{"compound": "Ti5Cd4C3", "space_group": "R-3m", "method": "ML-r²SCAN", "plasma frequency ω_p [eV]": 3.8}
{"compound": "Rh₂SiAs", "space_group": "P6₃/mmc, #194", "method": "ML-r²SCAN", "plasma frequency ω_p [eV]": 5.1}